Surrogate-model predictions

PdTe(101̄1) [P6₃/mmc] covered by TiAlN₂(110) [P4/mmm] [rock salt (100)]
functional: ML-r2SCAN+rVV10
work of separation: 1.3 J m⁻²